Estimated by a model fitted to DFT

bcc tantalum (100)/tetragonal hafnium oxide (001) interface; surrogate r2SCAN+rVV10 (remark: this method failed a lab check: work of separation); W_sep 2.38 J/m²
beryllium (0001) bonded to scheelite-structured lead tungstate (001); surrogate r2SCAN+rVV10 (remark: this method failed a lab check: a work of adhesion's change between two substrates); W_sep 0.64 J/m²
MAX-phase Ti₂AlN (0001)/γ′-Cu₃Al (100) interface; surrogate r2SCAN+rVV10; W_sep 4.29 J/m²
titanium nitride (001) bonded to BaO-ended cubic perovskite-structured barium stannate (001); surrogate r2SCAN+rVV10 (remark: this method failed a lab check: a work of adhesion's change between two substrates); W_sep 0.9 J/m²
monoclinic CuAl (11-2)/hexagonal Nb₃Se₄ (10-10) interface; surrogate r2SCAN+rVV10; W_sep 1.74 J/m²
Cmcm ZrSi(111) on P63/mmc Zr2InN(0001); surrogate r2SCAN+rVV10; W_sep 3.31 J/m²
P63/mmc V2AlC(0001) on Pnma HfSi(001); surrogate r2SCAN+rVV10; W_sep 4.01 J/m²
cubic Sc₃InN (100)/rock-salt terbium monotelluride (100) interface; surrogate r2SCAN+rVV10; W_sep 1.78 J/m²